According to ML-r2SCAN on a learned potential's paths, Va_Sc migration in NbO4Sc [C2/m] (ion charge: 3, path: the easiest) has a diffusion energy barrier of 1.9 eV. At the ML-r²SCAN level, melt-quenched amorphous Si0.97Al0.03O1.277N0.472 (remark: a learned potential made the glass) shows an estimated electronic band gap taking tail states into account of 3.9 eV. At the ML-r²SCAN level, CTi6 [P4/mmm] shows a formation energy from the elements of -0.2 eV atom⁻¹. According to ML-r²SCAN, the (331) facet of Al2Au [Fm-3m] has a γ_surf of 1.4 J m⁻². According to ML-r2SCAN with HSE06's shift, melt-quenched amorphous Si0.65La0.28Al0.07O1.217N0.406 (remark: a learned potential made the glass; this method failed a lab check) has an estimated Tauc gap of 5.1 eV. According to ML-r²SCAN, Cs2In4O7 [P-31m] has a compression modulus of 105 GPa. At the ML model of a dielectric-dependent hybrid + spin-orbit coupling level, the β-Ga2O3/β-(AlxGa1−x)2O3 (x = 0.625) heterojunction on β-Al0.25In0.25Ga1.5O3(010) (remark: this method failed a lab check) shows an Ev(β-Ga2O3) - Ev(β-Al1.25Ga0.75O3) of 0.1 eV. According to an ML model of a dielectric-dependent hybrid + spin-orbit coupling, the PbTiO3/YScO3 heterojunction on LaGaO3(001) (remark: this method failed a lab check) has an Ec(YScO3) - Ec(PbTiO3) of 3.4 eV.